Calculated results with some random noise added

When Sn on C's site next to a vacancy of C in C (Fd-3m) is calculated with approximate HSE06, the E_bind for (Sn_C-V_C)²⁺ formed from Sn_C⁰ + V_C²⁺ (> 0 is attractive) is 9.72 eV.
We ran approximate HSE06 on the complex formed by a Hf-on-Al substitution and the Al vacancy in aluminum nitride (remark: v_Al can rearrange into a lower defect) and found that its E_bind for neutral pair from neutral constituents (> 0 is attractive) is 4.58 eV.
When the complex formed by a F-on-O substitution and a Zr-on-Y substitution in cubic yttrium oxide is calculated with approximate HSE06, the E_bind for neutral pair from neutral constituents (> 0 is attractive) is 0.2 eV.
When the complex formed by antisite Si on the C sublattice and F at an interstitial site in 4H-silicon carbide is calculated with approximate HSE06, the trap level E_t − E_v (1+/1−) is 1.56 eV.